Machine-learning estimates, not calculations

## fcc Pb(100)/half-Heusler TmNiSb(110) stack
ML-r2SCAN+rVV10 results
remark: this method failed a lab check: work of separation
work of separation: 1.38 J/m²

## I4/mmm NbPd3(112) on Pm-3m PrHg(111)
ML-r2SCAN+rVV10 results
work of separation: 2.64 J/m²

## trigonal La$_{2}$O$_{3}$(0001)/β-ThCl$_{4}$(101) stack
ML-r2SCAN+rVV10 results
work of separation: 0.98 J/m²

## P4/mmm CoPt(101) on Fm-3m TaN(100)
ML-r2SCAN+rVV10 results
work of separation: 3.54 J/m²

## cubic KCl(110)/hexagonal BeO(11$\bar{2}$0) stack
ML-r2SCAN+rVV10 results
work of separation: 0.29 J/m²

## tetragonal MnPd(001)/antifluorite Rh$_{2}$P(111) stack
ML-r2SCAN+rVV10 results
work of separation: 3.38 J/m²

## hexagonal TiB$_{2}$(0001)/orthorhombic AlGaN$_{2}$(010) [wurtzite (10-10)] stack
ML-r2SCAN+rVV10 results
remark: this method failed a lab check: work of separation
work of separation: 4.26 J/m²

## Cmcm LaRh(010) on P63/mmc VP(10-10)
ML-r2SCAN+rVV10 results
work of separation: 1.88 J/m²

## hexagonal Mg(0001)/CsCl-type NdCd(100) stack
ML-r2SCAN+rVV10 results
work of separation: 1.52 J/m²

## cubic LaTe(100)/cubic Sc$_{3}$InN(100) stack
ML-r2SCAN+rVV10 results
work of separation: 1.7 J/m²

## B2 TiRe(110)/cubic Rb$_{2}$TeCl$_{6}$(110) stack
ML-r2SCAN+rVV10 results
remark: this method failed a lab check: work of separation
work of separation: 1.79 J/m²

## Fm-3m HoS(100) on C2/m Lu2Si2O7(110)
ML-r2SCAN+rVV10 results
remark: this method failed a lab check: work of separation
work of separation: 1.16 J/m²

## orthorhombic Y$_{3}$Ge$_{5}$(001)/tetragonal TiAl$_{3}$(001) stack
ML-r2SCAN+rVV10 results
work of separation: 2.56 J/m²

## Fd-3m TiW(111) [bcc (111)] on P-3m1 Sc2C(0001)
ML-r2SCAN+rVV10 results
work of separation: 3.03 J/m²

## Fm-3m NbC(100) on R-3m RbLuSe2(11-20)
ML-r2SCAN+rVV10 results
remark: this method failed a lab check: work of separation
work of separation: 0.62 J/m²

## cubic LaPb$_{3}$(110)/α-Al(111) stack
ML-r2SCAN+rVV10 results
work of separation: 1.32 J/m²

## hexagonal MoC(10$\bar{1}$1)/trigonal Si$_{3}$N$_{4}$(10$\bar{1}$0) stack
ML-r2SCAN+rVV10 results
remark: this method failed a lab check: work of separation
work of separation: 2.72 J/m²

## cubic RhSi(100)/tetragonal Sn(100) stack
ML-r2SCAN+rVV10 results
work of separation: 1.53 J/m²

## P4/nmm ZrS(001) on C2/m NbTe2(10-1)
ML-r2SCAN+rVV10 results
work of separation: 0.59 J/m²

## tetragonal Pd$_{4}$S(110)/tetragonal Ti$_{5}$Te$_{4}$(110) stack
ML-r2SCAN+rVV10 results
work of separation: 2.21 J/m²

## Pm-3m ZrRh3(100) on Pbam Ru5Si3(010)
ML-r2SCAN+rVV10 results
work of separation: 4.5 J/m²

## Pm-3m NdZn(100) on R-3m BaGeF6(10-10)
ML-r2SCAN+rVV10 results
remark: this method failed a lab check: work of separation
work of separation: 1.42 J/m²

## Au(001) on Sc-ended ScB2(11−21) (aluminium diboride structure)
ML-r2SCAN+rVV10 results
remark: this method has passed no lab check, and failed one on pairs that react
work of separation: 2.73 J/m²

## B2 TbMg(110)/cubic YH$_{2}$(111) stack
ML-r2SCAN+rVV10 results
work of separation: 1.45 J/m²